According to ML-r2SCAN meta-GGA, a neutral O vacancy in Ba₃BiSb₂O₉ (C2/c) (μ_O at the O-rich limit) has a formation energy of 2.57 eV.